Estimates, from a fitted model

Table. ML-estimated band gap [eV].
MgGeAs2: 1.5
RbNi2NCl2O3: 3.0
Ag5RbTe3: 0.61
Rb5Pb(PSe3)4: 2.0
Ag0.2Na0.8Br: 4.4
RbTa3CuO9: 2.5
V2H6C3P3O9: 2.6
NiSb0.8Bi0.2S2: 0.72
Cd0.75Zn0.25PSe3: 2.3
CsKW3O10: 3.4
AgAl3P2Se2: 2.2
F-43m Hg4CaGa2Te8: 0.8
Cu0.22Ag0.66Ga0.815Ge0.17S2: 2.3
Cs2Pb2O3: 2.5
CrCoO3: 1.3
CuTiO3: 2.5